Surrogate-model predictions

Compound	Symmetry	Case	Functional	Result
zinc-blende GaP	F-43m, #216	Nb–As defect pair (Nb_{Ga}–As_{Ga})	surrogate HSE06 hybrid DFT	Eb for As_{Ga}^0 + Nb_{Ga}^1- → (As_{Ga}–Nb_{Ga})^1- (positive means attraction) 0.32 eV
wurtzite ZnO	-	interstitial Ru diffusion, singly positive	ML-r2SCAN meta-GGA	migration barrier 0.86 eV
monoclinic ZrO2	P21/c, #14	C–As defect pair (C_{O}–As_{Zr})	ML-estimated HSE06 hybrid DFT	Eb for Fermi level at the host's own trapped hole's level (positive means attraction) -0.27 eV
wurtzite GaN	-	Cr–Li defect pair (Cr_{i}–Li_{Ga})	ML-predicted HSE06 hybrid DFT	Eb for Li_{Ga}^1- + Cr_{i}^3+ → (Li_{Ga}–Cr_{i})^2+ (positive means attraction) 3.66 eV